| Compound | Space group | Functional | Remark | Result |
|---|---|---|---|---|
| Cs2Sc2Te3S | R-3 | ML-r²SCAN | - | rigidity modulus 17 GPa |
| Ba₆₀Co₈Nb₃₂ glass | - | ML-r²SCAN | a learned potential made the glass | mass density (ρ) 4.9 g cm⁻³ |